A fitted model's guesses for possibly hypothetical materials (not first-principles results):

formula & symmetry & method & remark & result \\
\hline
GeAs2O7 & P1 & ML-r2SCAN+rVV10 & - & predicted band gap 3.24 eV \\
YNdBa2Li2F12(100) slab & P1 & ML-r²SCAN & - & surface energy 0.57 J/m² \\
AuInPu6C & P2/m & ML-r²SCAN & - & formation energy -0.37 eV per atom \\
CsBr(110) on Ba2ZrO4(001) & - & ML-r2SCAN+rVV10 & this method failed a lab check & work of separation 0.34 J/m² \\